A fitted model's guesses.

ML-r2SCAN on a learned potential's paths predicts that C interstitial migration in tetragonal trinickel carbide (Ni3C) in I4/m (path: the easiest) has a migration energy of 1.18 eV.
ML-r2SCAN on a learned potential's paths predicts that Rb vacancy (V_Rb) diffusion in monoclinic Rb8Fe2O7 in P2_1/c (ion charge: 2, path: the easiest) has a migration energy of 0.49 eV.
ML-r2SCAN+rVV10 on a learned potential's paths gives Zn vacancy (V_Zn) diffusion in cubic PbZn3Te4 in Pm-3m (ion charge: 2, path: the easiest) a migration energy of 0.82 eV.
ML-r2SCAN on a learned potential's paths gives Ge interstitial migration in tetragonal molybdenum digermanide (MoGe2) in I4/mcm (path: the easiest) a migration energy of 0.23 eV.